Machine-learning estimates, not calculations

Calculations on the Mn_Al–C_O pair in α-Al2O3 with ML-HSE (remark: shallow levels aren't counted) yield a (+2/+1) CTL above the VBM of 2.94 eV.

Calculations on the N_S–Li_Mo pair in 2H-MoS2 with ML-estimated HSE (remark: shallow levels aren't counted) yield a (−1/−2) CTL above the VBM of 0.76 eV.